Estimates, from a fitted model

ML-estimated c lattice parameter [Å]:
Ag2F0.99Cl0.01 (P-3m1) | 6.89
Zn0.9Co0.1Cu2SnS4 (I-4) | 10.82
HoScSi (I4/mmm) | 11.75
Na1.17Li2.83H8N4 (I-4) | 9.69
RbSn4Gd6 (P-6m2) | 8.13
Eu3Zn2Cu2S4 (P-3m1) | 9.82
YCu5.08Ga6.92 (I4/mmm) | 7.08
YGa2Pt4 (I4/mmm) | 7.15
CsErO2 (R-3m) | 19.45
Li0.94Mn0.06Ir (P-6m2) | 5.90
BeCrS2 (R-3m) | 12.88
CoCl3 (R-3) | 15.78
Ho2Ge2Se (P4/mbm) | 6.11
AlFeCH (P4/nmm) | 8.94
CeAgPd (P-62m) | 4.789
SrInSn (I4/mmm) | 10.05
DyP2Ir2 (I4/mmm) | 8.85
Y3Sn6N11 (P4bm) | 9.41
K3Al2F9 (P63/mmc) | 9.72
Sc3Pt3S7Ge5 (P63/mmc) | 15.65
Li7Cl3O2 (I4/mmm) | 13.80
C21H15LaO6 (R3) | 10.40
Cs3V5O14 (P31m) | 5.60
DyV6Ge4 (P-6m2) | 5.82